Surrogate-model predictions for possibly hypothetical materials (not simulated directly)

With ML-r2SCAN+rVV10, we obtain for NaThMg4InSe7S [P1] a formation energy per atom of -1.45 eV/atom. With ML-DFT (r2SCAN), we obtain for the strontium bismuth aluminum oxide SrBiAl$_2$O$_6$ [I4mm] a formation energy per atom of -2.60 eV/atom. Calculations on the La-Rh-In compound La$_{11}$Rh$_4$In$_9$ [P2/m] with ML-DFT (r2SCAN) yield a formation energy per atom of -0.72 eV/atom. With ML-r2SCAN+rVV10, we obtain for the rubidium tantalum telluride Rb$_4$Ta$_2$Te$_{11}$ [Pca2$_1$] a formation energy per atom of -0.69 eV/atom. Calculations on Zr6SiBi2 [P-62m] with ML-DFT (r2SCAN) yield a formation energy per atom of -0.59 eV/atom. Calculations on Sc$_4$CrCd$_3$Ga$_8$Pt$_{16}$ [P$\bar{1}$] with ML-DFT (r2SCAN) yield a formation energy per atom of -0.82 eV/atom. With ML-DFT (r2SCAN), we obtain for the yttrium vanadium platinum sulfide Y$_{12}$VPt$_3$S$_{12}$ [P$\bar{3}$m1] a formation energy per atom of -2.06 eV/atom. Calculations on the Ti-Nb-Al-W compound TiNbAlW [P2$_1$/m] with ML-DFT (r2SCAN) yield a formation energy per atom of -0.20 eV/atom. With ML-DFT (r2SCAN), we obtain for the copper gallium silicide Cu$_6$GaSi [P4/mmm] a formation energy per atom of -0.06 eV/atom. With ML-DFT (r2SCAN), we obtain for Y12Mg5CuB2Ir5 [P4/mbm] a formation energy per atom of -0.50 eV/atom. Calculations on InGaSi$_2$Te [C222$_1$] with ML-r2SCAN+rVV10 yield a formation energy per atom of -0.10 eV/atom. With ML-DFT (r2SCAN), we obtain for YCoIn2 [P4/mmm] a formation energy per atom of -0.32 eV/atom. With ML-DFT (r2SCAN), we obtain for the scandium phosphide Sc$_7$P$_3$ [P6$_3$mc] a formation energy per atom of -1.06 eV/atom. With ML-DFT (r2SCAN), we obtain for W2PdPt8 [C2/m] a formation energy per atom of -0.22 eV/atom. Calculations on Al$_5$Tl$_3$P$_{14}$Se$_3$ [P2] with ML-DFT (r2SCAN) yield a formation energy per atom of -0.38 eV/atom. Calculations on the radium yttrium gold sulfide RaYAuS$_3$ [Cmcm] with ML-DFT (r2SCAN) yield a formation energy per atom of -1.82 eV/atom.